Neural-network predictions (not simulated directly):

formula	symmetry	method	index of refraction for c-polarized light (589 nm)
W₂VO₆	P3	ML-r²SCAN+U shifted to the HSE06 gap	2.41